Machine-learning estimates, not calculations

estimated HSE run on indium gallium zinc oxide (No. 10), substitutional S impurity at the O site complexed with a substitutional Al impurity at the Zn site, chemically ordered alloy finished: pair binding energy (> 0 is attractive) for neutral pair from neutral constituents = -0.15 eV